Compound  Symmetry  Method  Remark  Result
glassy BYAlOxNy (B:Y:Al = 50:32:18, O:N = 85:15)  -  ML-r2SCAN+rVV10  a learned potential made the glass  ρ 3.55 g/cc
orthorhombic Li4Al5Cu3S12  No. 19  ML-DFT (r2SCAN)  -  modulus of rigidity 25.8 GPa
cubic TaSBr  No. 216  ML-r2SCANh  -  predicted band-gap energy 1.12 eV
rhombohedral CuZnHf2O6  No. 166  ML-r2SCAN+U  -  E_form -2.63 eV atom⁻¹
monoclinic Y4Rh9Ge5(101) surface  No. 12  ML-DFT (r2SCAN)  -  surface energy 1.66 J m⁻²
Ni2In3/6H-SiC (0001) Schottky junction  -  ML-r2SCAN with HSE06 band edges  this method failed a lab check  n-type SBH 1.05 eV
trigonal BaTc(IO4)2  No. 147  ML-r2SCAN+U  without LO-TO splitting  maximum zone-center phonon frequency (no LO-TO splitting) 810 cm-1
monoclinic Sc2Cu2O5  No. 12  ML-DFT (r2SCAN)  -  modulus of rigidity 56 GPa